Machine-learning estimates for real and hypothetical materials.

[ML-r2SCAN+rVV10] P42/mnm TaO2(100) on F-43m BN(111)B, fit 3: smallest cross-interface atomic separation = 1.4 angstrom
[ML-r2SCAN+rVV10] bcc Cr(100)/rhombohedral Bi2GeTe4(0001) interface: smallest cross-interface atomic separation = 2.7 angstrom
[ML-r2SCAN+rVV10] L12 HfIr3(111)/tetragonal Sn(101) interface: smallest cross-interface atomic separation = 2.6 angstrom
[ML-r2SCAN+rVV10] rhombohedral Al2O3(01-12)/rock-salt HoAs(100) interface, coincidence cell 2: smallest cross-interface atomic separation = 2.3 angstrom
[ML-r2SCAN+rVV10] cubic Hg3S2Cl2(100)/cubic KMgF3(110) interface, coincidence cell 3: smallest cross-interface atomic separation = 2.3 angstrom
[ML-r2SCAN+rVV10] trigonal MgBr2(0001)/hexagonal Si3N4(0001) interface, coincidence cell 2: smallest cross-interface atomic separation = 3.1 angstrom
[ML-r2SCAN+rVV10] hexagonal Ti(0001)/perovskite CaSnO3(010) interface: smallest cross-interface atomic separation = 1.9 angstrom
[ML-r2SCAN+rVV10] rhombohedral MgPdF6(0001)/rhombohedral CaCN2(11-20) interface: smallest cross-interface atomic separation = 2.0 angstrom
[ML-r2SCAN+rVV10] SiO2(001) [I-42d]/perovskite GdScO3(100) interface: smallest cross-interface atomic separation = 1.6 angstrom
[ML-r2SCAN+rVV10] F-43m ZnS(110) on P63/mmc Ru(0001), fit 4: smallest cross-interface atomic separation = 2.3 angstrom
[ML-r2SCAN+rVV10] orthorhombic Ag3PS4(010)/rhombohedral Bi2Te3(0001) interface: smallest cross-interface atomic separation = 3.3 angstrom
[ML-r2SCAN+rVV10] orthorhombic RuP2(101)/orthorhombic TiGe2(001) interface: smallest cross-interface atomic separation = 2.4 angstrom
[ML-r2SCAN+rVV10] monoclinic TaS3(10-2)/orthorhombic CaZrO3(001) interface, coincidence cell 2: smallest cross-interface atomic separation = 2.3 angstrom
[ML-r2SCAN+rVV10] Pnnm CrB4(001) on P-62m CaP(10-10): smallest cross-interface atomic separation = 2.1 angstrom
[ML-r2SCAN+rVV10] Pm-3m ScPt(110) on P4/nmm SmSF(001): smallest cross-interface atomic separation = 2.5 angstrom
[ML-r2SCAN+rVV10] hexagonal MoTe2(0001)/monoclinic Nb2Se(100) interface: smallest cross-interface atomic separation = 3.1 angstrom